Surrogate-model predictions

{"formula": "film of orthorhombic CaAg(001) on monoclinic Pt₃Si(101̄)", "xc": "estimated r2SCAN+rVV10", "work of separation per unit area [J/m2]": 2.69}